Surrogate-model predictions

ML-r2SCAN+rVV10 predicts that P63mc ZnS(0001)B on Fm-3m CaF2(111) has a work per unit area to separate the interface into two free surfaces of 0.4 J m-2.

ML-r2SCAN+rVV10 gives Fd-3m HfMo2(110) on I-42m Cu2ZnGeS4(110) (remark: this method failed a lab check: work of separation) a work per unit area to separate the interface into two free surfaces of 3 J m-2.

ML-r2SCAN+rVV10 gives the interface between RuAl(110) and bismite-type Bi$_{2}$O$_{3}$($\bar{1}$01) (remark: this method failed a lab check: a work of adhesion's change between two substrates) a reversible work per unit area to separate the interface into two free surfaces of 1.5 J m-2.

ML-r2SCAN+rVV10 predicts that Ag(110) [Fm$\bar{3}$m] on top of TiAlN$_{2}$(001) [P4/mmm] [rock salt (100)] has a work per unit area to separate the interface into two free surfaces of 1.7 J m-2.

ML-r2SCAN+rVV10 predicts that Pm-3m NbO(100) on P21/c Co2Al9(001) has a work per unit area to separate the interface into two free surfaces of 3.7 J m-2.

ML-r2SCAN+rVV10 predicts that ZrPtGe(100) [Pnma] on top of LaAlO$_{3}$(01$\bar{1}$2) [R$\bar{3}$c] (remark: this method failed a lab check: work of separation) has a work per unit area to separate the interface into two free surfaces of 2.1 J m-2.

ML-r2SCAN+rVV10 predicts that Fe(110) [Im$\bar{3}$m] on top of PbSe(110) [Fm$\bar{3}$m] (remark: this method failed a lab check: work of separation) has a work per unit area to separate the interface into two free surfaces of 1.8 J m-2.

ML-r2SCAN+rVV10 predicts that Ca$_{3}$SnO(110) [Pm$\bar{3}$m] on top of LiI(110) [Fm$\bar{3}$m] has a work per unit area to separate the interface into two free surfaces of 0.6 J m-2.

ML-r2SCAN+rVV10 predicts that VIr$_{3}$(100) [Pm$\bar{3}$m] on top of GaN(11$\bar{2}$0) [P6$_{3}$mc] (remark: this method failed a lab check: work of separation) has a work per unit area to separate the interface into two free surfaces of 4.2 J m-2.

ML-r2SCAN+rVV10 predicts that Fm-3m ThN(111) on P63/mmc Zn(0001) has a work per unit area to separate the interface into two free surfaces of 2.3 J m-2.

ML-r2SCAN+rVV10 gives TiGe$_{2}$(010) [Fddd] on top of Cu$_{2}$GeTe$_{3}$(010) [Imm2] a work per unit area to separate the interface into two free surfaces of 1 J m-2.

ML-r2SCAN+rVV10 gives the interface between La(111) and CuAl2-type Mo$_{2}$B(101) (remark: this method has passed no lab check, and failed one on pairs that react) a reversible work per unit area to separate the interface into two free surfaces of 3.2 J m-2.

ML-r2SCAN+rVV10 gives Pd$_{3}$Sn(110) [Pm$\bar{3}$m] on top of TiB$_{2}$(10$\bar{1}$2) [P6/mmm] a work per unit area to separate the interface into two free surfaces of 3.9 J m-2.

ML-r2SCAN+rVV10 predicts that I-4 Zr3Te(110) on R-3m LiPb(01-12) has a work per unit area to separate the interface into two free surfaces of 2.2 J m-2.

ML-r2SCAN+rVV10 gives Pd$_{3}$Sn(100) [Pm$\bar{3}$m] on top of GeSe(100) [Pnma] (remark: this method failed a lab check: work of separation) a work per unit area to separate the interface into two free surfaces of 1.9 J m-2.

ML-r2SCAN+rVV10 gives TiAl(101) [P4/mmm] on top of SiO$_{2}$(101) [P4$_{1}$2$_{1}$2] (remark: this method failed a lab check: work of separation) a work per unit area to separate the interface into two free surfaces of 2.7 J m-2.

ML-r2SCAN+rVV10 predicts that HfN(100) [Fm$\bar{3}$m] on top of SiO$_{2}$(001) [I$\bar{4}$2d] (remark: this method failed a lab check: work of separation) has a work per unit area to separate the interface into two free surfaces of 2.1 J m-2.

ML-r2SCAN+rVV10 gives TiAl$_{3}$(001) [I4/mmm] on top of CuAl$_{2}$(101) [I4/mcm] a work per unit area to separate the interface into two free surfaces of 3 J m-2.

ML-r2SCAN+rVV10 predicts that Ba$_{2}$Nb$_{5}$O$_{9}$(001) [P4/mmm] on top of PrB$_{6}$(111) [Pm$\bar{3}$m] has a work per unit area to separate the interface into two free surfaces of 1.1 J m-2.

ML-r2SCAN+rVV10 predicts that Dy(10$\bar{1}$0) [P6$_{3}$/mmc] on top of BaAg$_{2}$(011) [Imma] has a work per unit area to separate the interface into two free surfaces of 1.4 J m-2.

ML-r2SCAN+rVV10 gives Pd$_{13}$Te$_{3}$(111) [Fd$\bar{3}$m] on top of Mg(10$\bar{1}$0) [P6$_{3}$/mmc] a work per unit area to separate the interface into two free surfaces of 3.2 J m-2.

ML-r2SCAN+rVV10 predicts that BaPbO$_{3}$(121) [Imma] on top of AlSb(110) [F$\bar{4}$3m] has a work per unit area to separate the interface into two free surfaces of 2.7 J m-2.

ML-r2SCAN+rVV10 predicts that LaB$_{6}$(111) [Pm$\bar{3}$m] on top of Ti$_{5}$Al$_{2}$C$_{3}$(0001) [R$\bar{3}$m] has a work per unit area to separate the interface into two free surfaces of 3.6 J m-2.

ML-r2SCAN+rVV10 gives TaN(11$\bar{2}$0) [P$\bar{6}$2m] on top of Ba$_{2}$PdF$_{6}$(100) [Cmce] (remark: this method failed a lab check: work of separation) a work per unit area to separate the interface into two free surfaces of 1 J m-2.

ML-r2SCAN+rVV10 gives Cu(100) [Fm$\bar{3}$m] on top of RbCaF$_{3}$(110) [Pm$\bar{3}$m] (remark: this method failed a lab check: work of separation) a work per unit area to separate the interface into two free surfaces of 0.6 J m-2.

ML-r2SCAN+rVV10 gives Cmcm Gd3NbO7(100) on Pnma YF3(010) a work per unit area to separate the interface into two free surfaces of 1.4 J m-2.

ML-r2SCAN+rVV10 gives TmTl(100) [Pm$\bar{3}$m] on top of SrCO$_{3}$(101) [Pnma] (remark: this method failed a lab check: work of separation) a work per unit area to separate the interface into two free surfaces of 1.4 J m-2.

ML-r2SCAN+rVV10 predicts that the interface between Pb(111) and rock salt-type TiC(110) (remark: this method has passed no lab check, and failed one on pairs that react) has a reversible work per unit area to separate the interface into two free surfaces of 2 J m-2.

ML-r2SCAN+rVV10 predicts that WC(10$\bar{1}$0) [P$\bar{6}$m2] on top of FePt(101) [P4/mmm] has a work per unit area to separate the interface into two free surfaces of 3.8 J m-2.

ML-r2SCAN+rVV10 gives W(111) [Pm$\bar{3}$n] on top of Cu$_{2}$GeTe$_{3}$(101) [Imm2] a work per unit area to separate the interface into two free surfaces of 3.6 J m-2.

ML-r2SCAN+rVV10 gives Mg$_{3}$P$_{2}$(110) [Ia$\bar{3}$] on top of SrF$_{2}$(110) [Fm$\bar{3}$m] a work per unit area to separate the interface into two free surfaces of 1.1 J m-2.

ML-r2SCAN+rVV10 gives Pm-3n W(100) on Fm-3m YN(100) (remark: this method failed a lab check: work of separation) a work per unit area to separate the interface into two free surfaces of 3.5 J m-2.